ML-DD-RSH-CAM gives interstitial Ac in AcBr<sub>3</sub> (actinium tribromide) [P6<sub>3</sub>/m] (remark: further charges may be stable) an ε(0/-) − E<sub>v</sub> of 6.29 eV.